Estimates for ideal, clean interfaces

ML-r2SCAN+rVV10 run on Tl(0001) on Pd2Si(10−11) (Fe2P structure) (remark: this method has passed no lab check, and failed one on pairs that react) finished: work of separation (WoS) = 1.59 J m⁻²
ML-r2SCAN+rVV10 run on scandium diboride (0001) on top of Pt2B(0001) finished: work of interfacial separation = 4.97 J m⁻²
ML-r2SCAN+rVV10 run on HfIr3(100) on top of TiAlN2(001) [rock salt (100)] finished: work of interfacial separation = 3.98 J m⁻²
ML-r2SCAN+rVV10 run on Pm-3m TbHg(100) on I41/a BaMoO4(001) (remark: this method failed a lab check: work of separation) finished: work of interfacial separation = 1.72 J m⁻²
ML-r2SCAN+rVV10 run on P4/nmm HfSiS(001) on P42/mnm NiF2(100) (remark: this method failed a lab check: work of separation) finished: work of interfacial separation = 0.43 J m⁻²
ML-r2SCAN+rVV10 run on vanadium(110) on top of lead metaantimonate (10-11) (remark: this method failed a lab check: work of separation) finished: work of interfacial separation = 4 J m⁻²
ML-r2SCAN+rVV10 run on SiC2N4(110) on top of silver indium telluride (110) finished: work of interfacial separation = 0.29 J m⁻²
ML-r2SCAN+rVV10 run on CZTS(001) on top of Sr2ZnN2(001) finished: work of interfacial separation = 1.49 J m⁻²
ML-r2SCAN+rVV10 run on P63/mmc Ti3AlC2(0001) on P6/mmm SrPd5(10-10) finished: work of interfacial separation = 5.03 J m⁻²
ML-r2SCAN+rVV10 run on P63/mmc La(0001) on Fm-3m Ar(111) (remark: this method failed a lab check: work of separation) finished: work of interfacial separation = 0.13 J m⁻²
ML-r2SCAN+rVV10 run on Fm-3m Rb2TeCl6(111) on Pbcm TlF(001) finished: work of interfacial separation = 0.25 J m⁻²
ML-r2SCAN+rVV10 run on titanium silicon carbide (0001) on top of calcium hydride (001) (remark: this method failed a lab check: work of separation) finished: work of interfacial separation = 1.7 J m⁻²